Estimates for ideal, clean interfaces

{"formula": "FeNi3(111) (Pm-3m)/Ru(0001) (P6_3/mmc) interface", "xc": "ML-predicted r2SCAN+rVV10", "work of separation (WoS) [J/m²]": 4.76}
{"formula": "SrF2(110) (Fm-3m)/CuGaSe2(110) (I-42d) interface", "xc": "ML-predicted r2SCAN+rVV10", "work of separation (WoS) [J/m²]": 0.67}
{"formula": "I4/mcm CuAl2(110) on Pm-3m ThRh3(100)", "xc": "ML-predicted r2SCAN+rVV10", "work of separation (WoS) [J/m²]": 5.88}
{"formula": "Im-3m Na(100) on F-43m ZnSe(110)", "xc": "ML-predicted r2SCAN+rVV10", "remark": "this method failed a lab check: work of separation", "work of separation (WoS) [J/m²]": 0.55}
{"formula": "Ta(110)/BeAl2O4(101) interface", "xc": "ML-predicted r2SCAN+rVV10", "remark": "this method failed a lab check: a work of adhesion's change between two substrates", "interfacial cleavage energy [J/m²]": 2.17}
{"formula": "ZrB2(11-20) (P6/mmm)/BaO(100) (Fm-3m) interface", "xc": "ML-predicted r2SCAN+rVV10", "remark": "this method failed a lab check: work of separation", "work of separation (WoS) [J/m²]": 1.49}
{"formula": "PtSb(10-10) (P6_3/mmc)/TiO2(100) (P4_2/mnm) interface", "xc": "ML-predicted r2SCAN+rVV10", "remark": "this method failed a lab check: work of separation", "work of separation (WoS) [J/m²]": 0.33}
{"formula": "Lu2Sn2O7(110) (Fd-3m)/CsAu(110) (Pm-3m) interface", "xc": "ML-predicted r2SCAN+rVV10", "work of separation (WoS) [J/m²]": 0.85}